## CsF10Mn3Rb3 (P212121)
ML-r2SCAN+U results
ΔH_f: -3.02 eV/atom

## NaS6Si2Y (C2/c)
ML-HSE06 results
ΔH_f: -1.27 eV/atom